Estimates for ideal, clean interfaces

surrogate r2SCAN+rVV10 gives cubic Nb3Sn (100) on a monoclinic TaON (100) substrate (remark: this method failed a lab check: work of separation) a work per unit area to separate the interface into two free surfaces of 2.9 J/m^2.
surrogate r2SCAN+rVV10 gives orthorhombic ScAlN2 (010) [wurtzite (10-10)] on a cubic RbBr (100) substrate a work per unit area to separate the interface into two free surfaces of 0.9 J/m^2.
surrogate r2SCAN+rVV10 gives cubic Ac (111) on a tetragonal NbIr (110) substrate a work per unit area to separate the interface into two free surfaces of 3 J/m^2.
surrogate r2SCAN+rVV10 gives cubic Si (100) on a monoclinic LaTaO4 (100) substrate a work per unit area to separate the interface into two free surfaces of 1 J/m^2.
surrogate r2SCAN+rVV10 gives W (100) (Im-3m) on a tetragonal MgSb2O6 (100) substrate (remark: this method failed a lab check: work of separation) a work per unit area to separate the interface into two free surfaces of 4.1 J/m^2.
surrogate r2SCAN+rVV10 gives Fm-3m Al(110) on F-43m GaSb(110) (remark: this method failed a lab check: work of separation) a work per unit area to separate the interface into two free surfaces of 0.9 J/m^2.
surrogate r2SCAN+rVV10 gives rhombohedral HgIn (10-14) on a hexagonal Be (10-10) substrate a work per unit area to separate the interface into two free surfaces of 1.7 J/m^2.
surrogate r2SCAN+rVV10 predicts that cubic CdSe (110) on a cubic ZnCr2O4 (100) substrate has a work per unit area to separate the interface into two free surfaces of 1.1 J/m^2.
surrogate r2SCAN+rVV10 predicts that Zn(0001) on MgWO4(−111) (wolframite structure) (remark: this method failed a lab check: a work of adhesion's change between two substrates) has a reversible work per unit area to separate the interface into two free surfaces of 0.4 J/m^2.
surrogate r2SCAN+rVV10 gives I-4 BAsO4(100) on Im-3 IrSb3(110) a work per unit area to separate the interface into two free surfaces of 0.6 J/m^2.
surrogate r2SCAN+rVV10 predicts that monoclinic MoTe2 (001) on an orthorhombic YGe (001) substrate has a work per unit area to separate the interface into two free surfaces of 0.9 J/m^2.
surrogate r2SCAN+rVV10 predicts that cubic Ag (111) on a cubic Na (100) substrate has a work per unit area to separate the interface into two free surfaces of 1 J/m^2.